crystal, symmetry, method, m_e* along c [m_0]
Ba3P8Pt3Se6S20, "Pca21, no. 29", ML-r²SCAN+rVV10, 1.1
TlGd(PO4)2, "I-4m2, no. 119", ML-r²SCAN, 0.6
cesium silver chloride Cs3AgCl4, "Pmn21, no. 31", ML-r²SCAN, 0.5
Cs2Ge4O9, "Pca21, no. 29", ML-r²SCAN, 0.4
Cs2USe3, I-4m2, ML-r²SCAN+rVV10, 7
rubidium calcium cadmium chloride Rb2CaCdCl6, "R-3m, no. 166", ML-r²SCAN+rVV10, 0.6
LaCdGeBr, "R-3m, no. 166", ML-r²SCAN+rVV10, 2.4
platinum chromium chloride PtCr7Cl12, "R-3, no. 148", ML-r²SCAN, 7
RbBC9N3Cl5, "P21/c, no. 14", ML-r²SCAN, 4
SnAs2S6, "R3, no. 146", ML-r²SCAN+rVV10, 0.7
magnesium vanadium bromide Mg3VBr8, "R-3m, no. 166", ML-r²SCAN+U+rVV10, 5
FrSbCl6, "C2/c, no. 15", ML-r²SCAN+rVV10, 1.6
calcium beryllium antimonide CaBe2Sb2, "P-3m1, no. 164", ML-r²SCAN, 1.0
NaGaPoS, "I212121, no. 24", ML-r²SCAN+rVV10, 0.21
actinium silver zirconium selenide Ac3Ag3ZrSe8, "R-3m, no. 166", ML-r²SCAN+rVV10, 1.9
Tl2SnP2S6, "P-3, no. 147", ML-r²SCAN+rVV10, 0.6
orthorhombic Ag8SiS6, -, ML-r²SCAN, 0.22
KRb2TlGa2F10, "R-3, no. 148", ML-r²SCAN, 1.3
Hf2PSN, "I-4, no. 82", ML-r²SCAN, 0.9
Sr2ZrTiAs2Se10, "P3m1, no. 156", ML-r²SCAN, 3
silver scandium aluminum sulfide Ag2ScAlS4, "I-42m, no. 121", ML-r²SCAN, 1.3
potassium zirconium manganese fluoride KZrMn3F11, "C222, no. 21", ML-r²SCAN+U, 2.3
ZnAlAsS, "R3m, no. 160", ML-r²SCAN, 0.22
CaGeTe2, "P4/mmm, no. 123", ML-r²SCAN+rVV10, 0.4